Estimates from a network trained on simulations.

[ML-r²SCAN with HSE06 band edges] interface between LaNi3 and InGaP2(001) (remark: this method failed a lab check): ΦBn = 0.49 eV
[ML-r²SCAN+rVV10] amorphous Si66Ge18Al16 oxide (remark: a learned potential made the glass): Young's modulus = 66 GPa
[ML-HSE06 with spin–orbit coupling] interface of InSb0.125As0.875 with CdTe0.0625Se0.9375, strained to InAs (001) (remark: this method failed a lab check): barrier height for electrons going from InAs0.875Sb0.125 to CdSe0.9375Te0.0625 = 0.30 eV
[an ML model of a learned potential] melt-quenched amorphous Ge36Sb21As34S9: mass density (ρ) = 5.03 g cm⁻³
[ML-r²SCAN+rVV10] GePO3F (space group P21/c), 300 K: lattice thermal conductivity κ_pure of isotopically pure material = 1.93 W/mK
[ML-r2SCAN] GeAs2F12 (space group Pnnm) (remark: without LO-TO splitting): top zone-centre optical mode = 776 cm^-1
[ML-r²SCAN+rVV10] C5H8N6OS2 (space group P-1): mh = 6.8 m0
[ML-PBEsol] CaNa2N3 (space group P-3m1), (10-11) surface: workfunction = 2.18 eV
[ML-HSE06 with spin–orbit coupling] Cd0.5Mg0.5Se/InP on ZnTe(001) (remark: this method failed a lab check): barrier height for holes going from Cd0.5Mg0.5Se to InP = -0.89 eV
[an ML model of the bands' velocities (r²SCAN, with PBEsol's spin-orbit correction)] CaAg2Y4 (space group I4/mmm): r2SCAN plasma frequency = 2.22 eV
[ML-r2SCAN] K2CdTe2(010) slab (space group Ibam): surface energy = 0.15 J m⁻²
[ML-r2SCAN] Y6Sc4Bi20Te5O40 (space group P-1), (10-1) surface: E_vac − E_VBM = 4.35 eV
[ML-r²SCAN+rVV10] melt-quenched amorphous 70In2O3-11.8Ga2O3-18.2MgO (mol%) (remark: a learned potential made the glass): mass density (ρ) = 6.44 g cm⁻³
[ML-r²SCAN+rVV10] Bi5AlS8(100) slab (space group C2): E_vac − E_VBM = 4.91 eV
[ML-r2SCAN] SrY16HfZn6Pd4(0001) slab (space group R3m): surface energy = 0.94 J m⁻²
[ML-HSE06] Sr5Si3F (space group I4/mcm): predicted band gap = 0.00 eV
[ML-r2SCAN] CeRu4Sn6 (space group I-42m), (001) surface: surface energy = 1.43 J m⁻²
[ML-HSE06] Nd2PtO4 (space group I4/mmm) (remark: 4f levels left out): predicted band gap = 0.49 eV
[ML-r²SCAN+rVV10] LiCl(110) covered by Ag(111) (remark: this method failed a lab check): work of separation W_sep = 0.45 J m⁻²
[ML-r²SCAN+rVV10 with HSE06 band edges] hexagonal CdS(11-20)/Sr3BiN(110): barrier height for holes going from CdS to Sr3BiN = -2.33 eV
[ML-r²SCAN, quasi-harmonic to first order] C2H8N8O6 (space group P-1): mean linear thermal expansion coefficient at 300 K from r2SCAN = 26.5 ppm/K
[ML-r2SCAN] Sr3PAs(110) slab (space group Pm-3m): E_vac − E_VBM = 2.12 eV
[ML-r²SCAN+rVV10] C18H10F8 (space group P-43m): predicted band gap = 3.95 eV
[ML-DD-RSH-CAM] MnPt2Se6 (space group C2/m), Se vacancy defect (remark: further charges may be stable): acceptor ionization energy (0/-1) = 0.43 eV